# Neural-network predictions for real and hypothetical materials

a (010)-oriented NaLaCuH5 surface [Ama2] (from the bulk band edges) was studied in ML-r²SCAN+rVV10, where its IP equals 3.72 eV.
Sr3BiN(110) [Pm-3m] with a RbSmO2(0001) [R-3m] overlayer was studied in ML-r²SCAN+rVV10 (remark: this method failed a lab check), where its work of interfacial separation equals 0.63 J/m^2.
Rb2CuVO4 [P-4] was studied in ML-r2SCAN, where its E_form equals -2.03 eV per atom.
Within ML-r2SCAN, a (010)-oriented K2YGe4Pt2Rh surface [Cm] is found to have a surface energy of 0.80 J/m^2.
Within ML-r²SCAN+rVV10 with HSE06 band edges, the Bi(0001)/CaTiO3(001) interface is found to have a Schottky barrier height for electrons of 0.67 eV.
Within ML-r²SCAN+U, AcMn15InNiO22 [P312] is found to have an E_form of -2.11 eV per atom.
Ta3Si on amorphous HfO2 was studied in ML-r2SCAN (remark: a learned potential made the glass), where its work of adhesion Wad for rigid separation equals 2.64 J/m^2.
Within ML-HSE06+D3, SbSnTe3 [P-31m] is found to have a predicted band-gap energy of 0.00 eV.
La2ThPN5 [I4/mcm] was studied in ML-r2SCAN, where its predicted band-gap energy equals 1.51 eV.
Within ML-r2SCAN, the (118) surface of NdAsO4 [I41/amd] (from the bulk band edges) (remark: 4f levels left out) is found to have an IP of 7.80 eV.
Within ML-r²SCAN+rVV10, Li2Mg2US6 [C2/m] is found to have a predicted band-gap energy of 1.21 eV.
Within ML-r²SCAN+rVV10 with HSE06 band edges, a V2MoO8(010) [Cmm2]/Cs2S(001) [Pnma] stack is found to have a hole barrier from the film into the substrate of -1.57 eV.
the 1L-phosphorene/Y(10-10) interface was studied in ML-r²SCAN+rVV10 with HSE06 band edges (remark: this method failed a lab check), where its Schottky barrier height for electrons equals 0.88 eV.
In0.0625Al0.25Ga0.6875N/Al0.875In0.125N, coherently strained to (10−10)-oriented GaN was studied in ML-HSE06+SOC (remark: this method failed a lab check), where its hole barrier from the first layer into the second layer equals 0.29 eV.
A neutral Co vacancy in SmCo2Au [Pmma] (Co-rich) was studied in ML-r2SCAN, where its E_f equals 0.87 eV.
Within an ML model of a dielectric-dependent hybrid+SOC, YScO3/SrZrO3, coherently strained to (001)-oriented BaSnO3 (remark: this method failed a lab check) is found to have an electron barrier from the first layer into the second layer of -0.82 eV.